| Crystal | Space group | Theory | Remark | Result |
|---|---|---|---|---|
| NaMnInBr4 | P21/m | ML-r2SCAN+U+rVV10 | - | effective mass of holes 1.52 m_e |
| amorphous Zr0.9Si0.1Po1.22N0.52 on GaN | - | ML-r2SCAN with hybrid band edges | a learned potential made the glass; this method failed a lab check | electron barrier height 0.63 eV |
| SnWO4 (010) (Pnna)/BaO (100) (Fm-3m) heterointerface | - | ML-r2SCAN+rVV10 with HSE06 band edges | - | valence band offset (film relative to the substrate) -0.02 eV |
| Sb (0001) (R-3m)/Zn2SnO4 (001) (Imma) [spinel (100)] stack | - | ML-r2SCAN+rVV10 with HSE06 band edges | this method failed a lab check | barrier height ΦBn 0.46 eV |
| Cu3Sn (100) (Pmmn) on top of 4H SiC (10-10) | - | ML-r2SCAN+rVV10 | this method failed a lab check | ideal work of separation 2.48 J/m^2 |
| NaPt2Al3 | R-3m | ML-optB86b-vdW | - | ΔEf -0.72 eV per atom |
| amorphous Sb64Sn25Ga11 oxide | - | ML-DFT-r2SCAN | a learned potential made the glass | static k value 14.3 |
| MnNi4 | I4/m | ML-r2SCAN, quasi-harmonic to first order | - | average linear CTE at 300 K (r2SCAN) 11.6 ×10⁻⁶ K⁻¹ |